Machine-learning estimates, not calculations

When Cmcm AgCuS(100) on P63mc PbI2(0001) is calculated with ML-predicted r²SCAN+rVV10, the ideal work of separation (W_sep) is 0.22 J m-2.

We ran ML-predicted r²SCAN+rVV10 on a FeSn(0001) [P6/mmm]/V₅Si₃(101) [I4/mcm] stack and found that its ideal work of separation (W_sep) is 3.95 J m-2.

We ran ML-predicted r²SCAN+rVV10 on Im-3m Mo(110) on Pbcn FeAl3Si2(100) and found that its ideal work of separation (W_sep) is 3.81 J m-2.

We ran ML-predicted r²SCAN+rVV10 on Cmcm ZrGe2(001) on R-3m KPrO2(10-14) (remark: this method failed a lab check: work of separation) and found that its ideal work of separation (W_sep) is 0.95 J m-2.

We ran ML-predicted r²SCAN+rVV10 on a Si₃N₄(101̄0) [P6₃/m]/MgF₂(100) [P4₂/mnm] stack and found that its ideal work of separation (W_sep) is 0.9 J m-2.

When a La₂O₂S(011̄1) [P3̄m1]/ZnF₂(100) [P4₂/mnm] stack is calculated with ML-predicted r²SCAN+rVV10, the ideal work of separation (W_sep) is 0.83 J m-2.

We ran ML-predicted r²SCAN+rVV10 on the LiF(001)/Cu(111) interface (remark: this method failed a lab check: a work of adhesion's change between two substrates) and found that its separation work is 0.36 J m-2.

We ran ML-predicted r²SCAN+rVV10 on Al(001) on TiN(110) (rock salt structure) (remark: this method has passed no lab check, and failed one on pairs that react) and found that its separation work is 2.72 J m-2.

When a MnTiO₃(0001) [R3̄]/GaSe(0001) [P6₃/mmc] stack is calculated with ML-predicted r²SCAN+rVV10, the ideal work of separation (W_sep) is 0.38 J m-2.

We ran ML-predicted r²SCAN+rVV10 on a NiCl₂(0001) [R3̄m]/InP(110) [F4̄3m] stack and found that its ideal work of separation (W_sep) is 0.22 J m-2.

When a Ca₃VN₃(001) [Cmcm]/Li₃As(0001) [P6₃/mmc] stack is calculated with ML-predicted r²SCAN+rVV10, the ideal work of separation (W_sep) is 0.98 J m-2.

When Al(111) on YSi(010) (CrB structure) is calculated with ML-predicted r²SCAN+rVV10 (remark: this method has passed no lab check, and failed one on pairs that react), the separation work is 1.8 J m-2.

We ran ML-predicted r²SCAN+rVV10 on a K₃P(101̄0) [P6₃/mmc]/ScF₃(110) [Pm3̄m] stack and found that its ideal work of separation (W_sep) is 0.47 J m-2.

We ran ML-predicted r²SCAN+rVV10 on I4/mmm VNi3(001) on Fd-3m Bi2Ir2O7(100) and found that its ideal work of separation (W_sep) is 3.64 J m-2.

When a NaCl(100) [Fm3̄m]/Bi₂OS₂(001) [P4/nmm] stack is calculated with ML-predicted r²SCAN+rVV10, the ideal work of separation (W_sep) is 0.51 J m-2.

When Fd-3m MgCu2(111) on I-42d CuBS2(103) is calculated with ML-predicted r²SCAN+rVV10 (remark: this method failed a lab check: work of separation), the ideal work of separation (W_sep) is 1.49 J m-2.

We ran ML-predicted r²SCAN+rVV10 on Fm-3m TbAs(100) on P63/mmc InGaO3(11-20) (remark: this method failed a lab check: work of separation) and found that its ideal work of separation (W_sep) is 1.79 J m-2.

When a Mg(0001) [P6₃/mmc]/SrMg₂Sb₂(0001) [P3̄m1] stack is calculated with ML-predicted r²SCAN+rVV10 (remark: this method failed a lab check: work of separation), the ideal work of separation (W_sep) is 0.68 J m-2.

We ran ML-predicted r²SCAN+rVV10 on a CaTiO₃(100) [Pnma]/BiAlO₃(112̄0) [R3c] stack and found that its ideal work of separation (W_sep) is 2.76 J m-2.

When a Sn(110) [I4₁/amd]/NaInSe₂(011̄2) [R3̄m] stack is calculated with ML-predicted r²SCAN+rVV10 (remark: this method failed a lab check: work of separation), the ideal work of separation (W_sep) is 0.5 J m-2.

We ran ML-predicted r²SCAN+rVV10 on a WB(112) [I4₁/amd]/CsH(100) [Fm3̄m] stack (remark: this method failed a lab check: work of separation) and found that its ideal work of separation (W_sep) is 1.43 J m-2.

When the LaGaO₃(120)/Fe(110) interface is calculated with ML-predicted r²SCAN+rVV10 (remark: this method failed a lab check: a work of adhesion's change between two substrates), the separation work is 1.65 J m-2.

We ran ML-predicted r²SCAN+rVV10 on the WO₃(1̄01)/Pt₃Sn(111) interface (remark: this method failed a lab check: a work of adhesion's change between two substrates) and found that its separation work is 0.63 J m-2.

We ran ML-predicted r²SCAN+rVV10 on a RbCaF₃(110) [Pm3̄m]/Rb₂PtS₂(011) [Immm] stack and found that its ideal work of separation (W_sep) is 0.54 J m-2.